According to ML-r2SCAN+rVV10, a-SiO₂-Lu₂O₃-Li₂O-B₂O₃ (12.9 mol% Lu₂O₃, 12.3 mol% Li₂O and 3.9 mol% B₂O₃, balance SiO₂) (remark: a learned potential made the glass) has a density of 3.76 g/cm³.

According to ML-HSE06 + spin-orbit coupling, Zn0.625Cd0.375S0.125Se0.875/AlAs on InP(001) (remark: this method failed a lab check) has an electron barrier from the first layer into the second of 0.43 eV.

At the ML-r2SCAN with hybrid band edges level, the SiₓHf₁₋ₓO₂ (x = 0.8)/4H-SiC interface (remark: a learned potential made the glass; this method failed a lab check) shows an electron barrier of 2.51 eV.

At the ML-HSE06 level, a C atom occupying an O lattice site (C_O) in InLiMo₃O₈ (P3m1, No. 156) (remark: further charges may be stable) shows a transition level above valence band (0/-1) of 1.47 eV.

According to ML-r2SCAN, the nickel–silicon anti-site defect pair in Ni₆Si₅ (P2₁/m, No. 11) (charge: 0) has an energy to exchange two nearby atoms of 1.81 eV.

At the ML-r2SCAN+rVV10 with HSE06 band edges level, a missing Te atom (v_Te) in ordered Mg₀.₅Zn₀.₅Te (Pmn2₁, No. 31) (in the growth that favours it most) (remark: further charges may be stable) shows a formation energy with Fermi level in mid gap of 2.51 eV.

According to ML-r2SCAN, the CuMo₄Na₇O₁₆(001) surface (P2/m, No. 10) (from the bulk band edges) has an ionization potential of 4.22 eV.

According to ML-r2SCAN, CGeZn (P-3m1, No. 164) has a plasma frequency of 4.89 eV.

At the ML-r2SCAN and HSE06 level, ClGd₄Na₅O₁₆Si₄ (I-4, No. 82) shows an electronic permittivity of 2.95.

According to ML-r2SCAN+U, with HSE06's ε∞, AlCa₂CoO₅ (Ima2, No. 46) has a static dielectric constant of 15.3.

At the ML-r2SCAN level, Ca₁₇Cu₂Ir₅ (Cm, No. 8) shows a mean linear thermal expansion at 300 K of 14.4 ppm/K.

According to ML-r2SCAN, CdMgOSe (P3m1, No. 156) has a mean lattice thermal conductivity with one isotope of each element at 300 K by the Boltzmann equation in r2SCAN of 9.7 W/(m K).

According to ML-r2SCAN, a stack with a mixed oxide of sodium (75%) and magnesium (25%) between amorphous SiO₂ and amorphous HfO₂ (remark: a learned potential made the glass; this method failed a lab check; the HfO2 is largely crystalline) has a threshold shift of -1.325 V.

At the ML-r2SCAN+rVV10 with HSE06 band edges level, a rhombohedral Cs₂O (0001)/tetragonal AgAlS₂ (101) junction, fit 2 shows a valence offset (film less substrate) of 2.62 eV.

According to ML-r2SCAN+rVV10, the tetragonal Sr₄P₂O (001)/cubic RbH (100) interface (remark: this method failed a lab check) has a work of separation of 0.41 J/m².

According to ML-r2SCAN+rVV10, a-Al₂O₃-SrO-HfO₂-SiO₂ (36.1 mol% SrO, 13.9 mol% HfO₂ and 11.1 mol% SiO₂, balance Al₂O₃) (remark: a learned potential made the glass) has a formation energy of -3.31 eV/atom.

According to ML-r2SCAN, O₆WYb₂ (P2/c, No. 13) has a mean lattice thermal conductivity with one isotope of each element at 300 K by the Boltzmann equation in r2SCAN of 5.2 W/(m K).

At the ML-r2SCAN level, the calcium carbodiimide(013) surface (Pnma, No. 62) (from the bulk band edges) shows an ionization potential of 5.20 eV.

According to ML-r2SCAN, AgBaCaF₇ (P2₁/c, No. 14) has a hole mass of 21.6 m_e.

At the ML-r2SCAN+rVV10 level, AlGaMgSe₄ (I-4, No. 82) shows a predicted band gap of 2.79 eV.

According to ML-r2SCAN with HSE06 band edges, a N atom occupying a S lattice site (N_S) in CuGaHg₂S₄ (I-4, No. 82) (remark: further charges may be stable) has a transition level above valence band (0/-1) of 0.11 eV.

According to ML-r2SCAN+rVV10, a neutral missing La atom (v_La) in Bi₅La₃Sb (P6₃/mcm, No. 193) (La-rich) has a formation energy of 4.06 eV.

At the ML-r2SCAN+rVV10 with HSE06 band edges level, monolayer h-BN on AuIn2(111) (remark: this method failed a lab check) shows an electron barrier of 2.69 eV.

At the ML-HSE06 + spin-orbit coupling level, the interface of Ge₁₋ₓSnₓ (x = 0.0625) with AlₓGa₁₋ₓAs (x = 0.875), (001) orientation, at the in-plane lattice constant of GaAs (remark: this method failed a lab check) shows an electron barrier from the first layer into the second of 0.11 eV.